ML estimates for materials that may not exist.

When amorphous In94Ge6 oxide is calculated with ML-r²SCAN with HSE06's shift (remark: a learned potential made the glass; this method failed a lab check), the estimated optical band gap (Tauc) is 2.01 eV.
We ran ML-r²SCAN with HSE06's shift on amorphous Al35Si31W22Ga12 oxide (remark: a learned potential made the glass; this method failed a lab check) and found that its estimated optical band gap (Tauc) is 4.54 eV.
We ran ML-r²SCAN with HSE06's shift on non-crystalline Sb17Sn30As16Te37 (remark: a learned potential made the glass; this method failed a lab check) and found that its estimated optical band gap (Tauc) is 0.30 eV.
When non-crystalline 77.3GeO2-22.7Al2O3 (mol%) is calculated with ML-r²SCAN with HSE06's shift (remark: a learned potential made the glass; this method failed a lab check), the estimated optical band gap (Tauc) is 4.50 eV.
When non-crystalline 78Y2O3-13Al2O3-9La2O3 (mol%) is calculated with ML-r²SCAN with HSE06's shift (remark: a learned potential made the glass; this method failed a lab check), the estimated optical band gap (Tauc) is 5.34 eV.
We ran ML-r²SCAN with HSE06's shift on non-crystalline As26Sn12Sb7Te55 (remark: a learned potential made the glass; this method failed a lab check) and found that its estimated optical band gap (Tauc) is 0.47 eV.
We ran ML-r²SCAN with HSE06's shift on amorphous Si93Sc7 oxynitride with 62% N (remark: a learned potential made the glass; this method failed a lab check) and found that its estimated optical band gap (Tauc) is 4.48 eV.
We ran ML-r²SCAN with HSE06's shift on non-crystalline 56HfO2-37SiO2-7TiO2 (mol%) (remark: a learned potential made the glass; this method failed a lab check) and found that its estimated optical band gap (Tauc) is 4.60 eV.